# Values estimated by a neural network for real and hypothetical materials (not first-principles results)

## R-3 Mo3Te4(10-11) on C2/m Sc2Si2O7(010)
ML-r2SCAN+rVV10 results
remark: this method failed a lab check
separation work: 0.59 J/m^2

## amorphous Si0.62Zn0.38O0.777N0.562
ML-r2SCAN with HSE06's shift results
remark: a learned potential made the glass; this method failed a lab check
predicted optical band gap E_g from the Tauc plot: 3.96 eV

## huntite CaMg3(CO3)4, Au dopant on a Mg site (AuMg)
ML-DFT-HSE06 results
remark: further charges may be stable
trap level E_t − E_v (1−/0): 3.13 eV

## WCrO6 (space group Pmn21)
ML-DFT-r2SCAN results
ion-clamped dielectric constant (r²SCAN): 4.83